Machine-learning estimates, not calculations

compound & theory & remark & work of separation [J/m²] \\
\hline
RuAl(100) grown on CaO(100) & ML-r2SCAN+rVV10 & this method failed a lab check: work of separation & 1.74 \\
NbB(111) grown on LuS(100) & ML-r2SCAN+rVV10 & - & 2.73 \\
TaSi$_2$(10-10) grown on AuZn(100) & ML-r2SCAN+rVV10 & - & 2.72 \\
Pt$_5$Se$_4$(001) grown on Nb$_3$Te(110) & ML-r2SCAN+rVV10 & - & 2.98 \\
WSi-terminated W$_5$Si$_3$(110) covered by Y(0001) & ML-r2SCAN+rVV10 & this method has passed no lab check, and failed one on pairs that react & 3.56 \\
hexagonal MoTe$_2$(0001) grown on Mg$_3$Nb$_6$O$_{11}$(10-10) & ML-r2SCAN+rVV10 & - & 0.56 \\
R-3m Bi4Se3(0001) on Fm-3m TiN(100) & ML-r2SCAN+rVV10 & - & 0.65 \\
In(110) grown on Ni$_2$B(211) & ML-r2SCAN+rVV10 & - & 2.53 \\